Learned estimates of DFT results (not simulated directly):

Crystal, Space group, System, Theory, Remark, Result
Na2AgAuO4, #10, -, ML-HSE06, -, high-frequency dielectric constant 5.14
Dy2OTe2, #12, -, ML-r2SCAN+rVV10, -, "average LTC at 300 K excluding isotope scattering, from r2SCAN Boltzmann transport calculations 3.3 W m-1 K-1"
"In0.5Ga0.5As0.1875Sb0.8125–InAs heterointerface, (110) orientation, at the in-plane lattice constant of InP", -, -, ML-HSE06 with spin–orbit coupling, this method failed a lab check, barrier height for electrons going from the first layer to the second layer -0.53 eV
KIBr, #12, -, ML-r2SCAN+rVV10, -, bulk modulus B0 12.8 GPa
La2ScAlO6, #14, "hydrogen interstitial (H_i), growth conditions most conducive to defect formation", ML-r2SCAN with HSE06 band edges, further charges may be stable, formation energy for EF in the middle of the band gap 1.72 eV
amorphous Si0.13Sb0.18S0.69, -, -, ML-r2SCAN+rVV10, a learned potential made the glass, Young's modulus 14.7 GPa
"P6_3/mmc WSe2 (0001)/Fm-3m TiN (100) interface, fit 2", -, -, ML-r2SCAN+rVV10, this method failed a lab check, interfacial work of separation 0.67 J m-2
ordered Mg0.5Cd2.5PCl3, #164, -, ML-r2SCAN+rVV10, -, hole effective mass 4.6 m₀
Ag with O in solid solution (400 K), -, -, ML-r2SCAN, -, Gibbs free energy of grain boundary segregation -0.42 eV
amorphous Ge0.16Sb0.22Te0.46S0.16, -, -, ML-r2SCAN with HSE06's shift, a learned potential made the glass; this method failed a lab check, estimated E_Tauc 0.77 eV
"β-AlGaO3–β-Al0.75In0.25GaO3 heterointerface, (−201) orientation, at the in-plane lattice constant of β-AlIn0.25Ga0.75O3", -, -, an ML model of a dielectric-dependent hybrid with spin–orbit coupling, this method failed a lab check, barrier height for holes going from the first layer to the second layer -0.27 eV
monolayer phosphorene on 1T-TaS2, -, -, ML-r2SCAN+rVV10, -, unrelaxed W_sep 0.31 J m-2
Ra3Se2S, #164, at a temperature of 300 K, ML-r2SCAN+rVV10, -, lattice thermal conductivity κ_pure of isotopically pure material 3.8 W m-1 K-1
a-Hf0.8In0.2O1.9/4H-SiC, -, -, ML-r2SCAN with hybrid band edges, a learned potential made the glass; this method failed a lab check, barrier height for electrons going from the semiconductor to the insulator -0.03 eV
Ti-terminated Ti2GaC (0001) covered by Au (111), -, -, ML-r2SCAN+rVV10, this method failed a lab check, interfacial work of separation 4.33 J m-2
MgHg3Te4, P-43m, "Ni on Hg's site, in the growth that favours it most", ML-r2SCAN+rVV10 with HSE06 band edges, further charges may be stable, formation energy for EF in the middle of the band gap 0.85 eV